{"formula": "(221) cubic Au1 Zn2 Zr1 surface", "sg": "Fm3̄m", "xc": "ML-PBEsol", "surface formation energy [J/m2]": 1.47}